Estimated by a model fitted to DFT

formula & symmetry & system & method & binding energy (positive if they attract) (Sr_C(-1) + v_C(0) → Sr_C–v_C(-1)) [eV] \\
\hline
4H-SiC & P63mc & complex of Sr in place of one C atom and a missing C atom & estimated HSE06 & 3.42 \\